Surrogate-model predictions

Compound  Functional  Remark  W_sep [J m⁻²]
orthorhombic strontium pyroniobate (010)/cubic zinc sulfide (100)  estimated r2SCAN+rVV10  -  0.73
orthorhombic FeAl₃Si₂(001)/hexagonal tantalum diboride (10-12)  estimated r2SCAN+rVV10  -  3.71
cubic SrTl(110)/WC-type molybdenum phosphide (10-10)  estimated r2SCAN+rVV10  -  2.15
hexagonal Sc₅Si₃(0001)/α-Ga(100)  estimated r2SCAN+rVV10  -  2.89
rhombohedral antimony(01-15)/cubic gallium antimonide (110)  estimated r2SCAN+rVV10  this method failed a lab check: work of separation  0.46
cubic iridium(110)/D03 LaMg₃(110)  estimated r2SCAN+rVV10  -  4.36
iridium(001) in contact with TaN-ended ditantalum nitride (10−11)  estimated r2SCAN+rVV10  this method has passed no lab check, and failed one on pairs that react  4.33
hexagonal aluminum nitride (0001)B/rhombohedral Ba₂BiSbO₆(0001)  estimated r2SCAN+rVV10  -  2.56
antimony(0001) in contact with N-ended tungsten carbide-structured tantalum nitride (10−12)  estimated r2SCAN+rVV10  this method has passed no lab check, and failed one on pairs that react  0.53
cubic TiRu(111)/hexagonal zinc sulfide (0001)A  estimated r2SCAN+rVV10  this method failed a lab check: work of separation  2.24
P6222 NbGe2(10-10) on P42/mnm MnF2(100)  estimated r2SCAN+rVV10  this method failed a lab check: work of separation  1.31
fcc silver(110)/cubic ZrRu(100)  estimated r2SCAN+rVV10  -  2.84
tetragonal barium tritelluride (100)/antifluorite potassium telluride (110)  estimated r2SCAN+rVV10  -  0.45
fcc copper(111)/cubic germanium telluride (100)  estimated r2SCAN+rVV10  this method failed a lab check: work of separation  1.6
fcc silver(111)/tetragonal SrAu₂O₄(110)  estimated r2SCAN+rVV10  this method failed a lab check: work of separation  1.64
P63/mmc SrIn2P2(0001) on Fm-3m GeTe(111)  estimated r2SCAN+rVV10  -  1.05
cubic LaPt₂(111)/cubic YPd₃(111)  estimated r2SCAN+rVV10  -  3.2
Pm-3n Cr3Si(110) on R-3m Bi(01-12)  estimated r2SCAN+rVV10  -  3.11
R-3m Tl2O(0001) on Fm-3m SnF3(111)  estimated r2SCAN+rVV10  -  0.27
kagome CoSn(0001)/orthorhombic calcium hydride (001)  estimated r2SCAN+rVV10  this method failed a lab check: work of separation  1.47
hexagonal PtSb(10-10)/cubic sodium selenide (111)  estimated r2SCAN+rVV10  this method failed a lab check: work of separation  0.43
α-Ti₃AlC₂(0001)/β-Ta₂N(10-10)  estimated r2SCAN+rVV10  -  4.13
hexagonal Ti₂AlC(0001)/tetragonal Zr₂Ni(101)  estimated r2SCAN+rVV10  -  3.67
Fm-3m Pd(110) on F-43m ScPtSb(110)  estimated r2SCAN+rVV10  this method failed a lab check: work of separation  3.18
hexagonal BaAg₅(0001)/hexagonal titanium(0001)  estimated r2SCAN+rVV10  -  3.06
cubic calcium(100)/hexagonal niobium disilicide (10-10)  estimated r2SCAN+rVV10  -  2.24
fcc rhodium(111)/hexagonal hafnium diboride (11-20)  estimated r2SCAN+rVV10  -  5.3
δ-UO₃(110)/tetragonal copper gallium telluride (110)  estimated r2SCAN+rVV10  -  0.92
P63cm GdInO3(10-10) on Ima2 Ba2In2O5(100)  estimated r2SCAN+rVV10  -  2.16
cubic Co₂MnSi(111)/orthorhombic trinickel boride (010)  estimated r2SCAN+rVV10  -  4.66
orthorhombic germanium monosulfide (100)/orthorhombic potassium cuprate(III) (010)  estimated r2SCAN+rVV10  -  0.23
Pm-3m Cu3Au(111) on P-3c1 Mg4Nb2O9(0001)  estimated r2SCAN+rVV10  this method failed a lab check: work of separation  0.77